# Neural-network predictions for real and hypothetical materials (not calculations)

Crystal; Space group; Case; Method; Remark; Result
C₁₃H₁₃NO₄; C2; -; ML-r2SCAN; -; ε_inf 2.81
Ge1 S6 W2; P6̄m2; S_Ge; ML-HSE06; further charges may be stable; (0/-1) CTL above the VBM 0.81 eV